{"compound": "CdZnTe2(001) with a Mo2N overlayer", "method": "ML-r²SCAN with HSE06 band edges", "remark": "this method failed a lab check", "electron injection barrier [eV]": 0.77}
{"compound": "KLaS2(10-14) with a Cu2ZnSiTe4(103) overlayer", "method": "ML-r²SCAN+rVV10", "remark": "this method failed a lab check", "work per unit area to separate the interface into two free surfaces [J/m2]": 0.52}
{"compound": "LaNd3Ni4O10", "space_group": "C2/c, no. 15", "method": "ML-r²SCAN+D4", "remark": "4f levels left out", "estimated Eg [eV]": 1.50}
{"compound": "78Bi2O3-22Ta2O5 glass (mol%)", "method": "ML-DFT-r2SCAN", "remark": "a learned potential made the glass", "DC dielectric constant": 27.8}